formula, space group, system, functional, remark, result
monoclinic Ni₂MoW₂O₁₁, C2, -, ML-r²SCAN, -, electron effective mass 5.4 m_0
C16H12N6Pd, P21/c, "neutral N vacancy, N-rich", ML-r2SCAN+rVV10, -, formation energy E_f 1.24 eV
In0.8125Al0.125Ga0.0625As/Hg0.25Zn0.75Te on Zn0.125Cd0.875Se(001), -, -, ML-HSE06 + spin-orbit coupling, this method failed a lab check, CBO (Hg₀.₂₅Zn₀.₇₅Te relative to In₀.₈₁₂₅Al₀.₁₂₅Ga₀.₀₆₂₅As) 0.95 eV
NdZn (100) (Pm3̄m) deposited on Ag₂O (110) (Pn3̄m), -, -, ML-r2SCAN+rVV10, this method failed a lab check, work of separation W_sep 4.98 J/m^2
Mg2RuO4, Fd-3m, -, ML-r2SCAN+U, -, hole mass 4.4 m_0
monoclinic ordered Ga₀.₅Al₀.₅S, C2/c, -, ML-r2SCAN+rVV10, -, hole mass 0.68 m_0
triclinic C₁₃H₁₁N₃O₂Os, P1̄, -, ML-r2SCAN+rVV10, -, electron effective mass 6.4 m_0
NaLi3S2, P21/m, Rh on Na's site, ML-HSE06, further charges may be stable, (+/0) CTL above the VBM 1.80 eV
amorphous Ni85Hf15 oxide, -, -, ML-r2SCAN+rVV10, a learned potential made the glass, modulus of elasticity 113 GPa
rhombohedral ordered LiTa₀.₇₅Nb₀.₂₅O₃, R3, -, ML-r²SCAN, -, total (electronic + ionic) dielectric constant 39.3
trigonal NaDy(FeO₄)₂·H₂O, P3₁21, -, ML-HSE06, -, clamped-ion dielectric permittivity ε(∞) 3.83
monolayer MoSi2N4 on Ti2CCl2, -, -, ML-r2SCAN+rVV10, -, unrelaxed work of separation W_sep 0.29 J/m^2
amorphous zirconium hafnium aluminum oxide (Zr₀.₈₆Hf₀.₀₈Al₀.₀₆O₁.₉₇), -, -, ML-r2SCAN with HSE06's shift, a learned potential made the glass; this method failed a lab check, estimated E_Tauc 5.11 eV
CsFr2PdF5, P4/mbm, -, ML-r²SCAN, -, clamped-ion dielectric permittivity ε(∞) 2.56
O in Cu at 500 K, -, -, ML-r²SCAN, -, grain-boundary segregation free energy ΔG_seg -0.87 eV
amorphous Hf90Al8Si2 oxide, -, -, ML-r2SCAN+rVV10, a learned potential made the glass, modulus of elasticity 151 GPa
Y3GeC, Pm-3m, -, ML-r2SCAN+rVV10, -, bulk modulus 91 GPa
triclinic Sr₂Be₂HfO₆(111̄), P1̄, -, "ML-BEEF-vdW, on RPBE's structures", -, E_ads of OH (BEEF-vdW) 0.96 eV
rhombohedral V₃BiP₆O₂₄, R3, -, ML-r²SCAN, -, hole mass 12.2 m_0
monoclinic ScFe₂RhSe₆(001), P2₁/m, -, ML-r²SCAN, -, E_surf 0.18 J/m^2
Hf3Ge2 on AlAs(001), -, -, ML-r²SCAN, -, interfacial energy per unit area (γ_int) 0.74 J/m^2
tetragonal Pb₂BrClF₂, P4mm, -, ML-r²SCAN, -, ΔEf -1.94 eV/atom
cubic PbO, Fm3̄m, -, ML-r2SCAN0, -, clamped-ion dielectric permittivity ε(∞) 6.91
MgAl₂Se₄ (0001) (R3̄m) grown on Lu₂O₃ (100) (Ia3̄), -, -, ML-r2SCAN+rVV10 with HSE06 band edges, -, VBO (MgAl₂Se₄ relative to Lu₂O₃) 1.41 eV
HfTa2Sr2Mo4, C2/m, -, ML-r²SCAN, -, plasma frequency 3.15 eV
"a-Se-S-As (22 at.% S and 17 at.% As, balance Se)", -, -, ML-HSE06, a learned potential made the glass, estimated band gap excluding tail states 2.32 eV
P63/mmc Ti3AlC2(0001) on I-42d MgGeAs2(110), -, -, ML-r2SCAN+rVV10 with HSE06 band edges, this method failed a lab check, electron Schottky barrier 0.52 eV
triclinic Rb₅Ag₄₂, P1̄, -, ML-r²SCAN, -, intraband plasma energy at the r2SCAN level 4.45 eV
"a-Te-S-Sn (23 at.% S and 5 at.% Sn, balance Te)", -, -, ML-r2SCAN+rVV10, a learned potential made the glass, modulus of elasticity 19.1 GPa
monoclinic Ta₃O₆N, Cc, -, ML-r2SCAN+rVV10, -, elastic shear modulus 87 GPa
amorphous Co44P16Fe27Ta13, -, -, ML-r²SCAN, a learned potential made the glass, dens. 9.62 g/cm3
cubic Ni₂VSn, Fm3̄m, -, ML-r²SCAN, -, estimated band gap 0.00 eV